Estimates for ideal, clean interfaces

1. orthorhombic Bi2SiO5(100)/orthorhombic AlGaN2(100) [wurtzite (11-20)] junction: ML-r²SCAN+rVV10 interface separation energy 3.6 J/m2
2. orthorhombic NiSi(001)/rhombohedral SrNiF6(11-20) junction: ML-r²SCAN+rVV10 (remark: this method failed a lab check: work of separation) interface separation energy 3.21 J/m2
3. Pnnm Ti2Se(010) on P63/mmc Os(10-11): ML-r²SCAN+rVV10 interface separation energy 4.62 J/m2
4. Cu(001) in contact with Y2SiO5(001): ML-r²SCAN+rVV10 (remark: this method failed a lab check: a work of adhesion's change between two substrates) work of interfacial separation per unit area 1.03 J/m2
5. tetragonal MoO2(101)/rhombohedral NaNO3(10-11) junction: ML-r²SCAN+rVV10 (remark: this method failed a lab check: work of separation) interface separation energy 1 J/m2
6. cubic MgAu(100)/tetragonal Hf2Si(211) junction: ML-r²SCAN+rVV10 interface separation energy 2.84 J/m2
7. hexagonal Pt2Ge(10-11)/hexagonal Zr(10-10) junction: ML-r²SCAN+rVV10 interface separation energy 4.67 J/m2
8. rhombohedral Ti8C5(0001)/orthorhombic WTe2(001) junction: ML-r²SCAN+rVV10 interface separation energy 2.15 J/m2
9. TiAl(101) on Li2CO3(001) (zabuyelite structure): ML-r²SCAN+rVV10 (remark: this method failed a lab check: a work of adhesion's change between two substrates) work of interfacial separation per unit area 0.67 J/m2
10. cubic CoAl(111)/orthorhombic CrB(010) junction: ML-r²SCAN+rVV10 interface separation energy 4.68 J/m2
11. orthorhombic Co2Si(001)/cubic ScAs(100) junction: ML-r²SCAN+rVV10 interface separation energy 1.9 J/m2
12. orthorhombic KNbO3(010)/cubic CsCl(110) junction: ML-r²SCAN+rVV10 interface separation energy 0.68 J/m2
13. cubic CdS(110)/cubic PbTe(110) junction: ML-r²SCAN+rVV10 interface separation energy 0.42 J/m2
14. C2/m Ni3Sn4(100) on P4/nmm SnO(001): ML-r²SCAN+rVV10 (remark: this method failed a lab check: work of separation) interface separation energy 1.17 J/m2
15. orthorhombic BaAg2(011)/hexagonal Sm(0001) junction: ML-r²SCAN+rVV10 interface separation energy 1.41 J/m2
16. rhombohedral BaNiF6(10-10)/tetragonal CaMoO4(112) junction: ML-r²SCAN+rVV10 interface separation energy 0.63 J/m2